Estimates, from a fitted model

Table. ML-estimated enthalpy of formation from the elements [eV/atom].
Ba1.724H2.447I0.02Cl0.98 [#164] = -1.31
AgH2F3 = -1.49
Er5Si3 = -0.84
Ir0.85Cr0.15O2 = -1.01
Cd2Br [#189] = -0.47
MoC = -0.19
Sm2Ge2O7 = -2.91
GeIrO4 = -1.35
HfO13 = -0.52
Al4Si3 [#166] = -0.04
DyOF = -4.22
Sc2Cu = -0.23
CdCu2O3 = -0.92
Zn6Ge3N8 = -0.31
RbBi3O5 = -1.37
BiSbS2Br2 = -0.54